Surrogate-model predictions

Fd-3m ZrW2(111) deposited on Cmcm YGe3(010) / ML-estimated r2SCAN+rVV10 / work of separation W_sep: 4.47 J/m²
Pmmn TaNi3(010) deposited on Fd-3m YPt2(111) / ML-estimated r2SCAN+rVV10 / work of separation W_sep: 4.17 J/m²
P4/mmm CuAu(001) deposited on Pnma NiSi(111) / ML-estimated r2SCAN+rVV10 / work of separation W_sep: 3.52 J/m²
Im-3m Mo(111) on P-3m1 SiTe2(0001) / ML-estimated r2SCAN+rVV10 / work of separation W_sep: 2.65 J/m²
Cmcm ScGe(001) deposited on Pm-3m MgPd(111) / ML-estimated r2SCAN+rVV10 / work of separation W_sep: 2.67 J/m²
Cmc2_1 SrBi2Ta2O9(100) deposited on Pnma CaTiO3(100) / ML-estimated r2SCAN+rVV10 / work of separation W_sep: 1.24 J/m²
I4/mcm TiSb2(101) deposited on P6/mmm ZrB2(0001) / ML-estimated r2SCAN+rVV10 / work of separation W_sep: 3.38 J/m²
P4/mmm TiAlN2(001) [rock salt (100)] deposited on Cmcm ZrSi2(010) / ML-estimated r2SCAN+rVV10 / work of separation W_sep: 2.72 J/m²
I4/mmm Na2HgO2(001) deposited on P2/c GdTaO4(001) / ML-estimated r2SCAN+rVV10 / work of separation W_sep: 0.64 J/m²
Pm-3m ThRh3(111) deposited on P-6m2 TaN(11-20) / ML-estimated r2SCAN+rVV10 / work of separation W_sep: 4.4 J/m²
Pnma Sb2Se3(101) deposited on P-3m1 CaCd2P2(10-11) / ML-estimated r2SCAN+rVV10 / work of separation W_sep: 0.48 J/m²
F-43m CdSe(110) deposited on I-42d MgSiAs2(001) / ML-estimated r2SCAN+rVV10 / work of separation W_sep: 0.69 J/m²
F-43m AlP(110) on F-43m YNiSb(110) / ML-estimated r2SCAN+rVV10 / work of separation W_sep: 1.45 J/m²
Pbam Y4C5(110) deposited on Fm-3m HfC(100) / ML-estimated r2SCAN+rVV10 / work of separation W_sep: 1.73 J/m²
Pm-3m SrTl(110) on P63/mmc Cd(10-11) / ML-estimated r2SCAN+rVV10 / work of separation W_sep: 1.37 J/m²
Pm-3m YMg(100) on I4/mmm Cs2HgO2(001) / ML-estimated r2SCAN+rVV10 (remark: this method failed a lab check: work of separation) / work of separation W_sep: 0.49 J/m²
Fd-3m PrPt2(100) deposited on P-4m2 InGaP2(112) [zincblende (110)] / ML-estimated r2SCAN+rVV10 (remark: this method failed a lab check: work of separation) / work of separation W_sep: 2.21 J/m²
Pm-3m YPd3(111) on P6322 BaAl2O4(0001) / ML-estimated r2SCAN+rVV10 (remark: this method failed a lab check: work of separation) / work of separation W_sep: 1.74 J/m²
Fm-3m ScB12(110) deposited on R32 Ni3Se2(01-12) / ML-estimated r2SCAN+rVV10 / work of separation W_sep: 1.65 J/m²
Pm-3m TiRe(100) deposited on I-42m Zr3GeO8(001) / ML-estimated r2SCAN+rVV10 (remark: this method failed a lab check: work of separation) / work of separation W_sep: 2.87 J/m²
La(001)/Sr-ended cubic perovskite-type SrMoO3(001) / ML-estimated r2SCAN+rVV10 (remark: this method has passed no lab check, and failed one on pairs that react) / work of separation W_sep: 1.31 J/m²
Fm-3m Na2O(111) deposited on R-3m KDyS2(0001) / ML-estimated r2SCAN+rVV10 / work of separation W_sep: 0.6 J/m²
P4/mmm NbIr(100) on C2/c YNbO4(010) / ML-estimated r2SCAN+rVV10 (remark: this method failed a lab check: work of separation) / work of separation W_sep: 1.66 J/m²
Fm-3m Ir(110) deposited on P6_3/mmc TiSe(10-10) / ML-estimated r2SCAN+rVV10 / work of separation W_sep: 3.82 J/m²